Surrogate-model predictions

Within ML-r²SCAN+rVV10, cubic Ir(110)/C15 ScNi$_2$(100) is found to have a work per unit area to separate the interface into two free surfaces of 5.14 J/m^2.